# Properties predicted by machine learning for real and hypothetical materials (not calculations)

Calculations on AgSO3F [P21] with ML-r2SCAN+U shifted to the HSE06 gap yield a n at 589 nm of 1.6.
With ML-r2SCAN+rVV10 shifted to the HSE06 gap, we obtain for Cs2Sc2ThS6 [C2/m] a n at 589 nm of 2.3.
Calculations on HfF4·3H2O [P2_1/c, #14] with ML-r2SCAN+rVV10 shifted to the HSE06 gap yield a n at 589 nm of 1.5.
Calculations on Sr2InO3F [P4/nmm] with ML-r2SCAN+rVV10 shifted to the HSE06 gap yield a n at 589 nm of 1.8.
With ML-r2SCAN shifted to the HSE06 gap, we obtain for Ni2PbZrO6 [Fm-3m, #225] a n at 589 nm of 2.4.
Calculations on CuSnIrS4 [Imma, #74] with ML-r2SCAN shifted to the HSE06 gap yield a n at 589 nm of 3.7.
With ML-r2SCAN+rVV10 shifted to the HSE06 gap, we obtain for BaAg2OsBr8 [P-1] a n at 589 nm of 2.1.
Calculations on Mn2SnSe4 [Cmm2, #35] with ML-r2SCAN shifted to the HSE06 gap yield a n at 589 nm of 3.4.